Surrogate-model predictions

At the ML-predicted HSE06 level, a Mg atom occupying a Si site next to a N atom at an interstitial site in 4H-SiC shows a neutral binding energy of 2.4 eV.

According to surrogate r2SCAN, O-site N with an adjacent O vacancy with charge +3 in HfSiO4 (space group I41/amd) (zircon-type) has a migration barrier of 2.3 eV.

At the estimated HSE06 level, the Al-on-Si substitution paired with a single Li atom replacing Si at nearest-neighbour distance in α-quartz SiO2 (remark: shallow levels aren't counted) shows a location of ε(-2/-3) above the valence band edge of 4.65 eV.

According to estimated HSE06, the interstitial Co atom carrying total charge +1 in ZnS (zinc-blende) has a migration barrier of 0.63 eV.

At the ML-predicted HSE06 level, the P_Ge-Li_i pair in Ge-I shows a binding energy of the pair in charge state +2 of -0.38 eV.

At the surrogate HSE06 level, a single Ge atom replacing In as a nearest neighbour of Zn substituting for In in cubic InP (space group F-43m) shows a binding energy evaluated at the conduction band's bottom of 0.28 eV.

According to surrogate HSE06, the Al_Hf-Na_Hf complex in monoclinic HfO2 has a binding energy for E_F pinned at the conduction band's bottom of -0.1 eV.

At the surrogate HSE06 level, a nearest-neighbor pair of iron replacing a zirconium atom and iron in place of one zirconium atom in HfZrO4 (space group Pc) (an ordered alloy) (remark: shallow levels aren't counted) shows a transition level above valence band (+2/+1) of 0.64 eV.

According to ML-predicted r2SCAN, the -1 state of Br_N + V_N complex in wurtzite AlN has a migration barrier of 4.9 eV.

According to ML-predicted r2SCAN, diffusing Ba interstitials [+2] in β-Ga2O3 has an energy barrier for diffusion (excluding formation) of 1.16 eV.

According to surrogate HSE06, the B_Ga-V_P complex in zinc-blende GaP has a charge-neutral pair binding energy of 0.27 eV.

At the surrogate HSE06 level, an extra Na atom between lattice sites adjacent to S at a site normally held by Si in silicon (remark: shallow levels aren't counted) shows a E(+2/+1) − E_VBM of 0.09 eV.

According to surrogate HSE06, Ge on Sn's site next to Te on O's site in rutile SnO2 has a binding energy associated with Ge_Sn(0) + Te_O(+6) → Ge_Sn–Te_O(+6) of 1.05 eV.

At the ML-predicted HSE06 level, the B_Zn-Ge_In pair in crystalline InGaZnO4, with Ga and Zn ordered in rows shows a binding energy (positive if they attract) (Fermi level at the valence band's top) of -0.21 eV.

At the ML-HSE06 level, the Fe_Al-Y_Al pair in α-Al2O3 shows a binding energy of the pair in charge state -1 of 0.23 eV.

According to estimated r2SCAN, diffusing Fe interstitials with charge 0 in C (diamond-cubic) has a migration barrier of 1.27 eV.

According to ML-HSE06, a vacancy on the O sublattice with a vacancy on the N sublattice as its nearest neighbour in sinoite (Si2N2O) (remark: shallow levels aren't counted) has a ε(+1/0) above the valence band maximum of 2.77 eV.

At the ML-HSE06 level, the nearest-neighbour pair of P substituting for O and Si on the Zr sublattice in monoclinic ZrO2 shows a binding energy (positive if they attract) (P_O(+7) + Si_Zr(0) → P_O–Si_Zr(+7)) of 2.48 eV.

According to ML-HSE06, the Cd_W-Mo_W pair in bulk 2H-WSe2 (remark: shallow levels aren't counted) has a 0/-1 ionization level above the VBM of 0.4 eV.

At the surrogate HSE06 level, B on the Zn sublattice as a nearest neighbour of a single Re atom replacing Zn in wurtzite ZnO shows a charge-neutral pair binding energy of -0.24 eV.

At the ML-HSE06 level, one Zr atom in place of a host Mo atom as a nearest neighbour of a single F interstitial in bulk 2H-MoS2 shows a binding energy (positive if they attract) (Zr_Mo(-2) + F_i(-1) → Zr_Mo–F_i(-3)) of -0.56 eV.

At the ML-estimated HSE06 level, a complex of substitutional Ca on the Mg sublattice and interstitial F in rock-salt MgO shows a binding energy (attraction positive) for Ca_Mg(0) + F_i(0) → Ca_Mg–F_i(0) of 0.43 eV.

According to ML-HSE06, the gallium vacancy beside sulfur substituting for nitrogen in wurtzite GaN has a Fermi-level-dependent binding energy at the valence band's top of 1.11 eV.

At the ML-HSE06 level, the K_Si-Mn_Si pair in β-Si3N4 (remark: shallow levels aren't counted) shows an energy of the -3/-4 transition above the valence band top of 4.03 eV.

At the ML-HSE06 level, the Cu_Ga-N_i pair in zinc-blende GaAs (space group F-43m) shows a binding energy of the 0 complex of 0.86 eV.